Surrogate-model predictions

| Formula | Symmetry | Case | Functional | Remark | Result |
|---|---|---|---|---|---|
| polar orthorhombic HfO2 | Pca21 | H at an interstitial site adjacent to B substituting for Hf | ML-predicted HSE06 | shallow levels aren't counted | thermodynamic +1/0 level above the valence band 0.81 eV |
| zinc-blende SiGe | F-43m | extra, interstitial Cr atom beside S replacing a Si atom, an ordered alloy | ML-predicted HSE06 | shallow levels aren't counted | +2/+1 ionization level above the VBM 0.29 eV |
| crystalline InGaZnO4, with Ga and Zn ordered in rows | - | Y in place of one In atom beside an As atom occupying an O site | surrogate HSE06 | shallow levels aren't counted | +2/+1 level, VBM-referenced 1.32 eV |
| Hf0.5Zr0.5O2 in hafnia's polar orthorhombic form, with Hf and Zr in alternate (001) planes | - | Ge on Zr's site next to Sc on Hf's site | surrogate HSE06 | shallow levels aren't counted | transition level above valence band (-1/-3) 4.32 eV |
| fluorite CaF2 | - | Sc-on-Ca substitution as a nearest neighbour of O at an interstitial site | estimated HSE06 | shallow levels aren't counted | ε(-1/-2) referenced to the valence band edge 9.32 eV |
| germanium | - | first-neighbour pair formed by S on the Ge sublattice and one P atom in place of a host Ge atom | ML-predicted HSE06 | shallow levels aren't counted | transition level above valence band (+1/-1) 0.74 eV |
| silicon | - | P substituting for Si beside C replacing a Si atom | ML-predicted HSE06 | shallow levels aren't counted | transition level for 0/-1 relative to the VBM 0.89 eV |
| sinoite (Si2N2O) | - | As_N-Y_Si pair | ML-predicted HSE06 | shallow levels aren't counted | transition level above valence band (+3/+2) 0.68 eV |
| 4H-SiC | - | As occupying one Si site paired with Te on the C sublattice at nearest-neighbour distance | ML-HSE06 | shallow levels aren't counted | ε(+3/+1) above the valence band maximum 1.55 eV |
| bulk hexagonal BN | - | Co interstitial paired with a Na atom at an interstitial site | estimated HSE06 | shallow levels aren't counted | transition level above valence band (+3/+2) 0.59 eV |
| corundum (Al2O3) | - | Cu interstitial adjacent to P occupying one O site | ML-estimated HSE06 | shallow levels aren't counted | transition level above valence band (0/-2) 7.54 eV |
| quartz-type GeO2 | - | Cu interstitial beside Mg in place of one Ge atom | surrogate HSE06 | shallow levels aren't counted | energy of the 0/-1 transition above the valence band top 2.87 eV |
| baddeleyite (ZrO2) | - | Mg in place of one Zr atom next to an extra, interstitial Ni atom | ML-HSE06 | shallow levels aren't counted | transition level above valence band (+1/0) 1.32 eV |
| wurtzite AlN | P63mc | Ga substituting for Al paired with substitutional W on the Al sublattice | ML-HSE06 | shallow levels aren't counted | thermodynamic +3/+2 level above the valence band 1.58 eV |
| β-Ga2O3 | - | Na on the Ga sublattice paired with N on the O sublattice at nearest-neighbour distance | ML-estimated HSE06 | shallow levels aren't counted | transition level for -1/-2 relative to the VBM 2.74 eV |
| rock-salt MgO | - | first-neighbour pair formed by the Ge_Mg substitutional defect and the I_O substitutional defect | surrogate HSE06 | shallow levels aren't counted | transition level above valence band (-1/-3) 6.48 eV |
| wurtzite BeO | P63mc | first-neighbour pair formed by Fe at a site normally held by Be and a vacancy left by a missing O atom | ML-HSE06 | shallow levels aren't counted | location of ε(+3/+2) above the valence band edge 1.08 eV |
| zinc-blende InP | - | Hf at an In site paired with a F atom at an interstitial site | estimated HSE06 | shallow levels aren't counted | (+2/0) level measured from the valence band maximum 0.04 eV |
| wurtzite GaN | - | 1NN complex of a single In atom replacing Ga with a single Ni interstitial | estimated HSE06 | shallow levels aren't counted | position of the +2/+1 level above the VBM 0.81 eV |
| zinc-blende AlAs | F-43m | complex of S substituting for As and a vacant As site | ML-HSE06 | shallow levels aren't counted | ε(+2/0) referenced to the valence band edge 0.9 eV |
| bixbyite Y2O3 | - | Zn_Y-Zn_Y pair | estimated HSE06 | shallow levels aren't counted | thermodynamic charge transition level (-1/-2) from the valence band 1.59 eV |
| hexagonal La2O3 | - | zinc replacing a lanthanum atom beside a beryllium atom occupying a lanthanum site | estimated HSE06 | shallow levels aren't counted | thermodynamic charge transition level (+1/0) from the valence band 0.96 eV |
| 2H-WSe2 | P63/mmc | first-neighbour pair formed by the F_Se substitutional defect and substitutional Ta on the W site | ML-predicted HSE06 | shallow levels aren't counted | 0/-1 ionization level above the VBM 1.31 eV |
| cubic ZnTe | - | Nb at a site normally held by Zn in the first coordination shell of the C interstitial | ML-estimated HSE06 | shallow levels aren't counted | ε(0/-1) − E_V 1.11 eV |